Neural-network predictions for known or invented materials:

monoclinic BaMgTiF7 in P21/c
functional: ML-r2SCAN+U shifted to the HSE06 gap
refractive index along the c axis at 589 nm: 1.52

orthorhombic Rb2AsH in Pnma
functional: ML-r2SCAN+rVV10 shifted to the HSE06 gap
refractive index along the c axis at 589 nm: 2.22

tetragonal SnO(SO4) in P4/n
functional: ML-r2SCAN+U+rVV10 shifted to the HSE06 gap
refractive index along the c axis at 589 nm: 1.77

SrPb(BO3)2 in Pm
functional: ML-r2SCAN+U shifted to the HSE06 gap
refractive index along the c axis at 589 nm: 1.87

orthorhombic BaSrMgSbAs in Cmc21
functional: ML-r2SCAN+rVV10 shifted to the HSE06 gap
refractive index along the c axis at 589 nm: 3.57

rhombohedral Rb3MnSc3Se8 in R-3m
functional: ML-r2SCAN+rVV10 shifted to the HSE06 gap
refractive index along the c axis at 589 nm: 2.42

orthorhombic ScBO2S in Cmc21
functional: ML-r2SCAN shifted to the HSE06 gap
refractive index along the c axis at 589 nm: 2.13

tetragonal Tl2FeWF6 in I4/mmm
functional: ML-r2SCAN+U shifted to the HSE06 gap
refractive index along the c axis at 589 nm: 1.95

monoclinic FrK5F6 in C2/m
functional: ML-r2SCAN shifted to the HSE06 gap
refractive index along the c axis at 589 nm: 1.44

KLi6CaP23 in P4/nmm
functional: ML-r2SCAN+rVV10 shifted to the HSE06 gap
refractive index along the c axis at 589 nm: 2.91

In4S3Cl3 in P-31m
functional: ML-r2SCAN+rVV10 shifted to the HSE06 gap
refractive index along the c axis at 589 nm: 2.39

rhombohedral Tl2LiRh3Br12 in R-3m
functional: ML-r2SCAN shifted to the HSE06 gap
refractive index along the c axis at 589 nm: 2.54